Within ML-r²SCAN, the (001) surface of BaCuTe2 in P4/nmm is found to have an adsorption energy of OOH by r2SCAN of 3.75 eV.
Within ML-HSE, trigonal NaAgSc$_{2}$Te$_{4}$ in #156 is found to have a predicted band gap of 1.02 eV.
tetragonal Ba$_{2}$Ni$_{3}$AgIr$_{6}$Pd$_{4}$Pt$_{2}$ in #115 was studied in ML-r²SCAN, where its plasma frequency equals 3.33 eV.
Within ML-r2SCAN with HSE06's shift, amorphous Al55Ba18Si17La10 oxynitride with 38% N (remark: a learned potential made the glass; this method failed a lab check) is found to have a predicted Tauc gap of 4.19 eV.